{"formula": "film of YIr on a-ZrO2", "xc": "ML-r2SCAN", "remark": "a learned potential made the glass", "unrelaxed work of separation [J/m²]": 3.56}